formula, space group, functional, estimated band gap [eV]
Ge8Mg8Sb15Se, No. 5, ML-HSEsol, 0.00
O6PtRe2, No. 115, ML-HSE06, 0.08
GaO5OsSr, No. 8, ML-HSE06, 2.11
Ca3O7Ti2, No. 139, ML-DD-RSH-CAM with spin-orbit coupling, 4.53
Ca3Cl8In2, No. 22, ML-HSE06, 4.42
ordered Mg0.5Hg0.5Te, No. 115, ML-HSE06, 1.40
Fe2LiNO6, No. 15, an ML model of an optimally tuned hybrid with spin-orbit coupling, 4.57
strontium zinc oxysulfide (SrZnOS), No. 19, ML-HSE06, 3.81
InLi6Sb3, No. 62, ML-G0W0 with spin-orbit coupling, 1.00
Ac2O9Si3, No. 176, ML-DD-RSH-CAM with spin-orbit coupling, 8.27
Cd2PbRb4Sn, No. 38, ML-G0W0 with spin-orbit coupling, 0.73
LaO6PSi, No. 188, ML-HSE06, 6.81